Estimates from a network trained on simulations for real and hypothetical materials (not calculations)

AsBa$_{2}$O$_{2}$PS$_{2}$ (space group Pccn, No. 56) was studied in ML-r²SCAN+rVV10, where its vibrational free energy (50 K) equals 47 meV/atom. Al$_{3}$B$_{6}$InMo$_{8}$Ni$_{2}$ (space group P4/mbm, No. 127) was studied in ML-r2SCAN, where its vibrational free energy (50 K) equals 59 meV/atom.